Values estimated by a neural network for possibly hypothetical materials (not calculations).

ML-r²SCAN on a learned potential's paths predicts that interstitial S (S_i) diffusion in ordered Cd0.25Zn0.75S (space group #215) (path: the easiest) has a diffusion barrier of 0.5 eV.
ML-r²SCAN on a learned potential's paths gives Ag vacancy (V_Ag) diffusion in Ba6CuAg (space group #163) (path: the easiest) a diffusion barrier of 1.1 eV.
ML-r²SCAN+rVV10 on a learned potential's paths gives O migration by the interstitial mechanism in Ba3SnO (space group Pm-3m) (path: the easiest) a diffusion barrier of 0.6 eV.
ML-r²SCAN on a learned potential's paths gives Mg vacancy (V_Mg) diffusion in Mg5MnS6 (space group #12) (ion charge: 1, path: the easiest) a diffusion barrier of 1.3 eV.
ML-HSE06 on a learned potential's paths gives Te vacancy (V_Te) diffusion in CuGaGeTe4 (space group #82) (ion charge: -2, path: the easiest) a diffusion barrier of 1.0 eV.
ML-r²SCAN on a learned potential's paths predicts that interstitial Cs (Cs_i) diffusion in CsIO3 (caesium iodate) (space group #160) (ion charge: 2, path: the easiest) has a diffusion barrier of 0.2 eV.
ML-HSE06 on a learned potential's paths predicts that Fe vacancy (V_Fe) diffusion in Ti5Fe8Ge3 (space group #221) (ion charge: 3, path: the easiest) has a diffusion barrier of 1.8 eV.
ML-r²SCAN on a learned potential's paths predicts that In vacancy (V_In) diffusion in InPa3O8 (space group #166) (ion charge: 2, path: the easiest) has a diffusion barrier of 1.1 eV.
ML-r²SCAN on a learned potential's paths gives interstitial Ag (Ag_i) diffusion in CaAg2 (space group #194) (path: the easiest) a diffusion barrier of 0.1 eV.
ML-HSE06 on a learned potential's paths gives Ag migration by the vacancy mechanism in Ag2NiBiF7 (space group Imm2) (charge: 1, path: the easiest) a diffusion barrier of 0.2 eV.
ML-HSE06 on a learned potential's paths gives interstitial Zn (Zn_i) diffusion in Mg4Zn4Hg2Se5S5 (space group #160) (ion charge: 2, path: the easiest) a diffusion barrier of 0.7 eV.
ML-r²SCAN+rVV10 on a learned potential's paths gives Al migration by the vacancy mechanism in GaAlB2As4 (space group I-4) (charge: 3, path: the easiest) a diffusion barrier of 2.2 eV.
ML-HSE06 on a learned potential's paths gives Ti migration by the vacancy mechanism in TiNb(PO4)3 (space group P212121) (charge: 1, path: the easiest) a diffusion barrier of 2.1 eV.
ML-r²SCAN on a learned potential's paths gives Ga vacancy (V_Ga) diffusion in Si5Ga8 (space group #38) (path: the easiest) a diffusion barrier of 0.6 eV.
ML-r²SCAN on a learned potential's paths predicts that Y vacancy (V_Y) diffusion in Y3MgC3 (space group #51) (path: the easiest) has a diffusion barrier of 1.4 eV.
ML-r²SCAN on a learned potential's paths gives Mn migration by the vacancy mechanism in Mn3CuP (space group Pm-3m) (path: the easiest) a diffusion barrier of 0.7 eV.
ML-r²SCAN on a learned potential's paths predicts that W vacancy (V_W) diffusion in ordered ZrW0.75Mo1.25 (space group #187) (path: the easiest) has a diffusion barrier of 2.0 eV.
ML-HSE06 on a learned potential's paths gives P vacancy (V_P) diffusion in Si2SnSbP2 (space group #1) (ion charge: 2, path: the easiest) a diffusion barrier of 1.0 eV.
ML-r²SCAN on a learned potential's paths predicts that Zn migration by the vacancy mechanism in ZnGeP2 (space group I-42d) (charge: 2, path: the easiest) has a diffusion barrier of 1.5 eV.
ML-HSE06 on a learned potential's paths predicts that Pd vacancy (V_Pd) diffusion in Cu8PdB8C31N32 (space group #1) (ion charge: 2, path: the easiest) has a diffusion barrier of 1.9 eV.
ML-r²SCAN on a learned potential's paths predicts that interstitial La (La_i) diffusion in LaMg3Bi3 (space group #176) (ion charge: 3, path: the easiest) has a diffusion barrier of 1.1 eV.
ML-r²SCAN on a learned potential's paths predicts that Al migration by the interstitial mechanism in Al (space group P63/mmc) (path: the easiest) has a diffusion barrier of 0.1 eV.
ML-r²SCAN on a learned potential's paths gives interstitial B (B_i) diffusion in WB2 (tungsten diboride) (space group #194) (path: the easiest) a diffusion barrier of 1.3 eV.
ML-r²SCAN on a learned potential's paths predicts that Hf vacancy (V_Hf) diffusion in ordered Hf0.75Zr0.25 (space group #25) (path: the easiest) has a diffusion barrier of 0.9 eV.